Calculated results with some random noise added

Crystal, System, Method, -1/-2 thermodynamic level (from VBM) [eV]
monoclinic HfO2, nearest-neighbor pair of a W atom occupying a Hf site and Ba at a Hf site, approximate HSE06, 4.31